Properties predicted by machine learning for materials that may not exist (not first-principles results).

When Nb5Cd2 (space group I422) is calculated with ML-DFT-r2SCAN, the shear modulus is 41.6 GPa.
When GaAs0.75Sb0.25/ZnS0.5625Te0.4375 on InP(001) is calculated with ML-HSE06 + spin-orbit coupling (remark: this method failed a lab check), the hole barrier from GaAs0.75Sb0.25 into ZnS0.5625Te0.4375 is 0.73 eV.
When a (11-20)-oriented strontium nickelate surface (space group P63mc) (from the bulk band edges) is calculated with ML-r2SCAN+U, the E_vac − E_VBM is 6.53 eV.
When C20H20I2Ta2O4 (space group P-1) is calculated with ML-r2SCAN+rVV10, the m_h* is 7.2 mₑ.
We ran ML-DFT-r2SCAN on RhN deposited on amorphous SiO2 (remark: a learned potential made the glass) and found that its unrelaxed work of separation is 0.60 J/m2.
We ran ML-DFT-r2SCAN on AlW4Se8 (space group F-43m) and found that its effective mass of electrons is 7.5 mₑ.
When a cubic V3Sn (111)/cubic GaN (110) Schottky contact is calculated with ML-r2SCAN+rVV10 with HSE06 band edges (remark: this method failed a lab check), the φ_Bn is 0.66 eV.
When Si0.48Hf0.21In0.21Zn0.1O1.795 glass is calculated with ML-DFT-r2SCAN (remark: a learned potential made the glass), the ε(0) is 9.4.
When a (001)-oriented URh2Ge2 surface (space group P4/nmm) is calculated with ML-DFT-r2SCAN, the γ_surf is 1.61 J/m2.
We ran ML-DFT-r2SCAN on La2Pd3Ge3 (space group P-1) and found that its bare plasma frequency ω_pl is 2.92 eV.
When a (01-1)-oriented CaNi2(AsO4)2 surface (space group P-1) (from the bulk band edges) is calculated with ML-DFT-HSE06, the E_vac − E_VBM is 8.26 eV.
When an Ir (111) coating on CaO (110) (rock salt structure) is calculated with ML-r2SCAN+rVV10 with HSE06 band edges, the φ_Bn is 2.60 eV.
When a Hf3Ge2 contact to F-terminated diamond (110) is calculated with ML-DFT-r2SCAN, the interfacial energy γ is -3.62 J/m2.
When amorphous La54Sc34As12 oxide is calculated with ML-DFT-HSE06 (remark: a learned potential made the glass), the estimated band gap including tail states is 4.84 eV.
We ran ML-r2SCAN+rVV10 with HSE06 band edges on a rhombohedral Pt3Te4 (0001)/tetragonal Ba3SiO5 (001) Schottky contact (remark: this method failed a lab check) and found that its φ_Bn is 3.88 eV.
We ran ML-r2SCAN+rVV10 with HSE06 band edges on Fm-3m K2Te(111) on R-3c Ga2O3(0001) and found that its hole barrier from K2Te into Ga2O3 is 1.85 eV.
We ran ML-r2SCAN+D4 on Na12NbTeCl4 (space group C2/m) and found that its shear modulus is 5.6 GPa.
When P3121 AlPO4(10-10) on P-3m1 CaCd2P2(0001) is calculated with ML-r2SCAN+rVV10 with HSE06 band edges, the hole barrier from AlPO4 into CaCd2P2 is -5.87 eV.
We ran ML-r2SCAN+rVV10 with HSE06 band edges on hexagonal MnTe (0001) grown on rhombohedral Sr3P2O8 (01-12) and found that its hole barrier from MnTe into Sr3P2O8 is 2.51 eV.
When a (010)-oriented Zr4Ru surface (space group C2/m) is calculated with ML-DFT-r2SCAN, the γ_surf is 1.77 J/m2.
When Zr2RuAl3 (space group P63/mmc) is calculated with ML-DFT-r2SCAN, the formation enthalpy is -0.69 eV/atom.
We ran ML-DFT-r2SCAN on Ga4Zn3Au5 (space group Cm) and found that its shear modulus is 21.7 GPa.
When Rb2Tc2PO4F11 (space group Pc) is calculated with ML-r2SCAN+rVV10, the formation enthalpy is -2.49 eV/atom.
We ran ML-DFT-r2SCAN on Nb3Ba on amorphous Al2O3 (remark: a learned potential made the glass) and found that its unrelaxed work of separation is 1.94 J/m2.